Estimates for ideal, clean interfaces

According to ML-predicted r2SCAN+rVV10, Fd-3m TiW(110) [bcc (110)] on R-3m B6As(10-11) (remark: this method failed a lab check: work of separation) has a separation work of 4.02 J/m².
At the ML-predicted r2SCAN+rVV10 level, P6/mmm SrPd5(0001) on Fm-3m Th(111) shows a separation work of 4.31 J/m².
According to ML-predicted r2SCAN+rVV10, perovskite CaSnO3(001) with an AlB2-type ThNi2(10-10) overlayer (remark: this method failed a lab check: work of separation) has a separation work of 3.33 J/m².
According to ML-predicted r2SCAN+rVV10, P63/mmc Ti2GaC(0001) on P63/mmc NiAs(10-11) has a separation work of 4.52 J/m².
According to ML-predicted r2SCAN+rVV10, bcc W(110) with an orthorhombic W2C(101) overlayer has a separation work of 5.22 J/m².
At the ML-predicted r2SCAN+rVV10 level, trigonal ZrSe2(0001) with a hexagonal Nb3S4(11-20) overlayer (remark: this method failed a lab check: work of separation) shows a separation work of 0.32 J/m².
According to ML-predicted r2SCAN+rVV10, cubic Cu3NbSe4(100) with a tetragonal Zn3P2(001) overlayer has a separation work of 0.85 J/m².
According to ML-predicted r2SCAN+rVV10, In(101) on YB6(111) (calcium hexaboride structure) (remark: this method has passed no lab check, and failed one on pairs that react) has an ideal work of separation (W_sep) of 0.93 J/m².
At the ML-predicted r2SCAN+rVV10 level, cubic MgS(100) with an α-GaGeTe(0001) overlayer shows a separation work of 0.29 J/m².
At the ML-predicted r2SCAN+rVV10 level, orthorhombic ThS2(011) with a cubic Mo3Ge(100) overlayer (remark: this method failed a lab check: work of separation) shows a separation work of 1.99 J/m².
According to ML-predicted r2SCAN+rVV10, chalcopyrite AgGaTe2(101) with a trigonal ZrS2(0001) overlayer has a separation work of 0.22 J/m².
At the ML-predicted r2SCAN+rVV10 level, trigonal CaMg2Sb2(0001) with an orthorhombic Cr3C2(001) overlayer (remark: this method failed a lab check: work of separation) shows a separation work of 1.81 J/m².
At the ML-predicted r2SCAN+rVV10 level, monoclinic YTaO4(001) with a cubic LaRh2(110) overlayer (remark: this method failed a lab check: work of separation) shows a separation work of 1.49 J/m².
At the ML-predicted r2SCAN+rVV10 level, orthorhombic MgTi2O5(110) with a tetragonal CoSn2(101) overlayer (remark: this method failed a lab check: work of separation) shows a separation work of 0.44 J/m².
According to ML-predicted r2SCAN+rVV10, cubic AgBr(100) with a L12 CuAu3(100) overlayer (remark: this method failed a lab check: work of separation) has a separation work of 1.28 J/m².
At the ML-predicted r2SCAN+rVV10 level, Fd-3m PrPt2(110) on Ia-3 La2O3(110) (remark: this method failed a lab check: work of separation) shows a separation work of 1.71 J/m².
At the ML-predicted r2SCAN+rVV10 level, β-PbF2(110) with a L21 Co2FeAl(110) overlayer (remark: this method failed a lab check: work of separation) shows a separation work of 1.09 J/m².
According to ML-predicted r2SCAN+rVV10, tetragonal Zr3GeO8(001) with a fcc Pb(100) overlayer (remark: this method failed a lab check: work of separation) has a separation work of 0.51 J/m².
According to ML-predicted r2SCAN+rVV10, orthorhombic BaZnF4(010) with a cubic NiMnSb(100) overlayer (remark: this method failed a lab check: work of separation) has a separation work of 0.72 J/m².
At the ML-predicted r2SCAN+rVV10 level, cubic MnO(100) with a tetragonal AgAlS2(110) overlayer shows a separation work of 0.82 J/m².
According to ML-predicted r2SCAN+rVV10, hexagonal Zn(0001) with a CsCl-type HoHg(100) overlayer has a separation work of 2.19 J/m².
According to ML-predicted r2SCAN+rVV10, Fd-3m LaMg2(100) on R-3m LiPb(10-11) has a separation work of 1.68 J/m².
At the ML-predicted r2SCAN+rVV10 level, P63/mmc Ru(0001) on I4/mcm TlInTe2(100) (remark: this method failed a lab check: work of separation) shows a separation work of 1.58 J/m².
According to ML-predicted r2SCAN+rVV10, wurtz-stannite Cu2ZnSiS4(010) with a cubic Fe(110) overlayer (remark: this method failed a lab check: work of separation) has a separation work of 1.38 J/m².